Surrogate-model predictions

surrogate r²SCAN+rVV10 predicts that the cubic HfN (100)/cubic MgPd (100) interface has an ideal work of separation of 3.3 J/m².
surrogate r²SCAN+rVV10 predicts that P-3m1 PtTe2(0001) on P-3m1 Sm2O2S(0001) (remark: this method failed a lab check: work of separation) has an ideal work of separation of 0.6 J/m².
surrogate r²SCAN+rVV10 predicts that the cubic RuAl (100)/cubic ZrMo₂ (100) interface has an ideal work of separation of 5.6 J/m².
surrogate r²SCAN+rVV10 gives I4/mcm Ta2Ni(211) on I4/mmm TaNi2(110) an ideal work of separation of 4.9 J/m².
surrogate r²SCAN+rVV10 gives the Co2Si-type Ni₂Ge (100)/orthorhombic BaPd (010) interface an ideal work of separation of 1.6 J/m².
surrogate r²SCAN+rVV10 gives Pbcn Mo2C(010) on P6/mmm SrAg5(11-21) an ideal work of separation of 2.6 J/m².
surrogate r²SCAN+rVV10 predicts that the oP₁₀-CrB₄ (001)/rhombohedral Bi (0001) interface has an ideal work of separation of 1.3 J/m².
surrogate r²SCAN+rVV10 gives P63/mmc AgCoO2(10-10) on F-43m AlSb(110) an ideal work of separation of 1.4 J/m².
surrogate r²SCAN+rVV10 gives the rutile-type RuO₂ (110)/cubic Ta₃Al₂C (100) interface an ideal work of separation of 4.4 J/m².
surrogate r²SCAN+rVV10 predicts that P212121 GeF2(011) on R-3m RbNdS2(10-14) has an ideal work of separation of 0.9 J/m².
surrogate r²SCAN+rVV10 gives the rhombohedral Sb (0001)/cubic InP (111)B interface (remark: this method failed a lab check: work of separation) an ideal work of separation of 0.4 J/m².
surrogate r²SCAN+rVV10 gives the cubic perovskite KMgH₃ (100)/cubic CaF₂ (110) interface an ideal work of separation of 0.6 J/m².
surrogate r²SCAN+rVV10 gives Fm-3m LaSe(100) on Pm-3m YPd3(100) an ideal work of separation of 2.5 J/m².
surrogate r²SCAN+rVV10 gives the cubic LaNi₂ (110)/K2NiF4-type Ba₂ZrS₄ (001) interface (remark: this method failed a lab check: work of separation) an ideal work of separation of 1.2 J/m².
surrogate r²SCAN+rVV10 gives Fm-3m Au(111) on R-3m KLuS2(0001) (remark: this method failed a lab check: work of separation) an ideal work of separation of 0.5 J/m².
surrogate r²SCAN+rVV10 predicts that the tetragonal Y₂BiO₂ (101)/hexagonal TaB₂ (101̄1) interface has an ideal work of separation of 1.4 J/m².